Estimated by a model fitted to DFT

| crystal | symmetry | case | theory | result |
|---|---|---|---|---|
| α-Ge | - | Ga occupying one Ge site and Ni at an interstitial site on neighbouring sites | ML-predicted HSE06 | binding energy (positive if they attract) (Ga_Ge(-1) + Ni_i(0) + h⁺ → Ga_Ge–Ni_i(0)) 0.39 eV |
| sinoite (Si2N2O) | - | Sc_Si-Na_i complex | surrogate HSE06 | E_B (neutral) 6.04 eV |
| Hf0.5Zr0.5O2 in hafnia's polar orthorhombic form, with Hf and Zr in alternate (001) planes | - | B on Zr's site next to Mg on Hf's site | ML-predicted HSE06 | binding energy (positive if they attract) (B_Zr(0) + Mg_Hf(-1) → B_Zr–Mg_Hf(-1)) 1.27 eV |
| cubic Y2O3 | Ia-3 | Na interstitial immediately neighbouring interstitial Li | ML-predicted HSE06 | pair binding energy at total charge -1 0.26 eV |
| monoclinic HfO2 | - | extra Hf atom between lattice sites with the Y-on-Hf substitution as its nearest neighbour | surrogate HSE06 | fixed-charge binding energy (q = +1) 0.79 eV |
| rhombohedral LaAlO3 | R-3c | one Sr atom in place of a host La atom directly beside the As-on-O substitution | ML-HSE06 | binding energy of the +2 complex 0.73 eV |
| 4H-SiC | No. 186 | interstitial vanadium atom adjacent to a Cr dopant on a C site | ML-DFT-HSE06 | binding energy (positive if they attract) (Cr_C(0) + vanadium_i(+1) → Cr_C–vanadium_i(+1)) 1.25 eV |
| α-GaN | - | nearest-neighbor pair of a Sb atom occupying a Ga site and F substituting for N | ML-HSE06 | binding energy (positive if they attract) (F_N(0) + Sb_Ga(+2) → F_N–Sb_Ga(+2)) 1.34 eV |
| HfSiO4 | I41/amd | B substituting for Si in the first coordination shell of a single Mn interstitial | estimated HSE06 | binding energy of the complex formed via B_Si(-1) + Mn_i(0) → B_Si–Mn_i(-1) 0.49 eV |
| 2H-WSe2 | - | Sn on W's site next to interstitial Na | surrogate HSE06 | reaction energy gain for Sn_W(-2) + Na_i(+1) → Sn_W–Na_i(-1) 0.86 eV |
| zinc-blende GaAs | F-43m | In_Ga-Ta_Ga pair | surrogate HSE06 | binding energy with the Fermi level at mid-gap 0.05 eV |
| MgO | - | Mg vacancy paired with an interstitial vanadium atom | ML-HSE06 hybrid DFT | binding energy (positive if they attract) (v_Mg(-2) + vanadium_i(+1) → v_Mg–vanadium_i(-1)) 2.17 eV |
| anatase TiO2 | - | empty Ti lattice site directly beside one W atom in place of a host Ti atom | estimated HSE06 | binding energy with the Fermi level at mid-gap 1.12 eV |
| monoclinic ZrO2 | - | nearest-neighbour configuration of the Fe-on-Zr substitution and the Mg-on-Zr substitution | ML-predicted HSE06 | binding energy with the Fermi level at the conduction band's bottom -0.6 eV |
| rutile SnO2 | - | nearest-neighbor pair of Sb at a Sn site and C at an O site | ML-predicted HSE06 | reaction energy gain for C_O(-1) + Sb_Sn(+1) → C_O–Sb_Sn(0) 0.91 eV |
| bixbyite In2O3 | - | Hf on In's site next to Se on O's site | ML-predicted HSE06 | stabilization energy of the pair in Hf_In(+1) + Se_O(+6) → Hf_In–Se_O(+7) -1.7 eV |